Learned estimates of DFT results for known or invented materials (not first-principles results)

| Compound | Space group | Theory | Estimated band gap [eV] |
|---|---|---|---|
| Y3Co3Ag | Cmcm | ML-r2SCAN | 0.00 |